{"compound": "MgIn2O4", "space_group": "Fd-3m", "system": "(110) surface, from the bulk band edges", "method": "ML-r2SCAN", "ionization energy [eV]": 6.7}
{"compound": "BaAgScSe3", "space_group": "P2_1/m, No. 11", "system": "substitutional Sb impurity at the Se site (Sb_Se)", "method": "ML-HSE06", "remark": "further charges may be stable", "acceptor ionization energy (0/−1) [eV]": 0.4}
{"compound": "MgHfO2(OH)2 (110) surface", "space_group": "C2/m, No. 12", "method": "ML-r2SCAN+rVV10", "ionization energy [eV]": 6.3}
{"compound": "ordered Ba1.5Ca0.5Ge (010) surface", "space_group": "Ibam, No. 72", "system": "from the bulk band edges", "method": "ML-r2SCAN", "ionization energy [eV]": 1.9}
{"compound": "HgIn2Se4", "space_group": "Cccm, No. 66", "method": "ML-r2SCAN and r2SCAN+rVV10", "total (electronic + ionic) dielectric constant": 14}
{"compound": "MgCdTeSe", "space_group": "R3m", "system": "Rh on Mg's site", "method": "ML-r2SCAN+rVV10 with HSE06 band edges", "remark": "further charges may be stable", "acceptor ionization energy (0/−1) [eV]": 1.1}
{"compound": "P63/mmc WB2(0001) on P-4m2 InGaSb2(001) [zincblende (100)]", "method": "ML-r2SCAN+rVV10 with HSE06 band edges", "remark": "this method failed a lab check", "n-type Schottky barrier height [eV]": 0.0}
{"compound": "ZrSnSi2O7", "space_group": "C2, No. 5", "system": "substitutional Ta impurity at the Zr site (Ta_Zr)", "method": "ML-r2SCAN with HSE06 band edges", "remark": "further charges may be stable", "(+1/0) donor level above the valence band [eV]": 2.7}
{"compound": "AlTiPd6", "space_group": "P4/mmm, No. 123", "system": "neutral Pd monovacancy (V_Pd), Pd-rich limit", "method": "ML-r2SCAN", "formation energy [eV]": 1.6}
{"compound": "Na3ThSn2Se6", "space_group": "C2/m, No. 12", "method": "ML-r2SCAN+rVV10", "formation energy from the elements [eV per atom]": -1.2}
{"compound": "Ti5ZnSb2 (001) surface", "space_group": "I4/mcm, No. 140", "method": "ML-r2SCAN", "E_surf [J/m²]": 1.5}
{"compound": "SeO2 (10-11) surface", "space_group": "R-3, No. 148", "method": "an ML model of the study of adsorption in HSE06+D4 (starting from r2SCAN's structures)", "ΔE_ads(OH) at the HSE06-D4 level [eV]": 2.1}